Estimated by a model fitted to DFT

ML-r2SCAN+rVV10 predicts that β-W(100) on a hexagonal Mg(0001) substrate has a work of separation of 2.91 J m-2. ML-r2SCAN+rVV10 gives Fm-3m Al(111) on P-6m2 WN(0001) a work of separation of 5.31 J m-2. ML-r2SCAN+rVV10 gives cubic ScSb(100) on a scheelite-type SrZnF4(001) substrate (remark: this method failed a lab check: work of separation) a work of separation of 0.88 J m-2. ML-r2SCAN+rVV10 gives cubic BP(110) on a cubic Y2Ti2O7(110) substrate a work of separation of 0.79 J m-2. ML-r2SCAN+rVV10 predicts that Pm-3m MgPd(110) on Pm-3n Nb3Au(110) has a work of separation of 3.22 J m-2. ML-r2SCAN+rVV10 gives I4/mmm Sr2TiO4(001) on I4/mcm BaTe2(101) a work of separation of 0.49 J m-2. ML-r2SCAN+rVV10 gives bcc Nb(111) on a rhombohedral RbLuS2(10-14) substrate (remark: this method failed a lab check: work of separation) a work of separation of 1.36 J m-2. ML-r2SCAN+rVV10 gives cubic HfB12(110) on a cubic YbHg(100) substrate a work of separation of 3.32 J m-2.